ML estimates for possibly hypothetical materials

Within ML-r2SCAN+rVV10, tantalum diantimonide (20-1)/bismuth triiodide (01-12) is found to have an interface dipole of -0.15 eV.

Sr2CaGa4 [Immm] was studied in ML-r²SCAN, where its states at Fermi level with spin-orbit coupling equals 0.572 per eV per atom.

Within ML-r²SCAN, tetragonal CrAgGe3Os6O [#129] is found to have a unscreened plasma energy of free electrons of 3.95 eV.

hexagonal Ba3Sn4Ge2 [#186] was studied in ML-r²SCAN, where its universal anisotropy index equals 0.36.